Machine-learning estimates, not calculations

calcium(001)/hafnium oxide (111) (baddeleyite structure) stack
functional: ML-r2SCAN+rVV10
remark: this method failed a lab check: a work of adhesion's change between two substrates
work of separation: 1.17 J/m²

Im-3m Mo(100) on R-3m CaCN2(11-20)
functional: ML-r2SCAN+rVV10
remark: this method failed a lab check: work of separation
work of separation: 1.55 J/m²

cubic antiperovskite Na3OCl(110)/cubic barium sulfide (100) junction
functional: ML-r2SCAN+rVV10
work of separation: 0.44 J/m²

Pbcm CaNb2O4(100) on I4/m Ba2CaWO6(110)
functional: ML-r2SCAN+rVV10
work of separation: 1.49 J/m²